Crystal	Symmetry	Method	Result
Nb3W4Ge4	Immm	ML-r2SCAN meta-GGA	plasma energy ħω_p 3.33 eV
SrGaBi	I4/mmm	ML-r2SCAN+rVV10	plasma energy ħω_p 2.91 eV
WMoNiRu	P3m1	ML-r2SCAN meta-GGA	plasma energy ħω_p 5.21 eV
Ti2CuAu2	C2/m	ML-r2SCAN meta-GGA	plasma energy ħω_p 2.58 eV
Sc3HfAu4	R-3m	ML-r2SCAN meta-GGA	plasma energy ħω_p 4.52 eV
Ba2SnGeRh4	Cmcm	ML-r2SCAN meta-GGA	plasma energy ħω_p 2.56 eV
Ta4Nb2Ga3C3	C2/c	ML-r2SCAN meta-GGA	plasma energy ħω_p 4.14 eV
La9Mg3Al12Ni4Sn8	Pmmm	ML-r2SCAN meta-GGA	plasma energy ħω_p 2.31 eV
Pd2GaAs	P21/c	ML-r2SCAN meta-GGA	plasma energy ħω_p 3.72 eV
NaMgAl2ZnAsRu5	P4/nmm	ML-r2SCAN meta-GGA	plasma energy ħω_p 4.31 eV
WCo2Ir	Cmcm	ML-r2SCAN meta-GGA	plasma energy ħω_p 2.75 eV
ZrMoSi	P4/nmm	ML-r2SCAN meta-GGA	plasma energy ħω_p 3.87 eV
HfZr4C4	P63/mmc	ML-r2SCAN, from the Fermi surface	mean intraband plasma frequency 2.84 eV
Ce9Y3In9Ga3Ni4Sn8	R-3m	ML-r2SCAN meta-GGA	plasma energy ħω_p 1.66 eV
SrY4Ge4Ir3Au	I4mm	ML-r2SCAN meta-GGA	plasma energy ħω_p 2.79 eV
La4MgAl8Ga2Fe11	P1	ML-r2SCAN meta-GGA	plasma energy ħω_p 1.57 eV
Ba2AuGa7	P4mm	ML-r2SCAN meta-GGA	plasma energy ħω_p 4.42 eV
Ag3Sb	Pm-3m	ML-r2SCAN meta-GGA	plasma energy ħω_p 7.09 eV
Zr6NbCo2Sb6	Fmm2	ML-r2SCAN meta-GGA	plasma energy ħω_p 1.88 eV
LaSc2Au4Zn	R-3m	ML-r2SCAN meta-GGA	plasma energy ħω_p 3.47 eV
Cu6Ag2Sb9As3Se4	R-3m	ML-r2SCAN meta-GGA	plasma energy ħω_p 1.92 eV
Nd4ZnAg3Pb4	P-4m2	ML-r2SCAN meta-GGA	plasma energy ħω_p 2.49 eV
La3Pt8Si	R3m	ML-r2SCAN meta-GGA	plasma energy ħω_p 2.92 eV
MoGaSi	Pnma	ML-r2SCAN meta-GGA	plasma energy ħω_p 3.42 eV
Ca6Al5Pd3Au5	P-42m	ML-r2SCAN meta-GGA	plasma energy ħω_p 3.74 eV
La4Pd12Zn	P2/m	ML-r2SCAN meta-GGA	plasma energy ħω_p 2.88 eV
La2Zn5In4Cu2Au2	Cm	ML-r2SCAN meta-GGA	plasma energy ħω_p 4.35 eV
LaMg2AsN	Cmcm	ML-r2SCAN meta-GGA	plasma energy ħω_p 3.31 eV
Nd2Hf3Be9Al6Cd12	Cm	ML-r2SCAN, from the Fermi surface	mean intraband plasma frequency 3.15 eV
Al24Zn4In5Ru15	P-62m	ML-r2SCAN meta-GGA	plasma energy ħω_p 2.66 eV
BaIGe2	Pmc21	ML-r2SCAN meta-GGA	plasma energy ħω_p 2.73 eV
Pt2RhSb	P4/mmm	ML-r2SCAN meta-GGA	plasma energy ħω_p 2.82 eV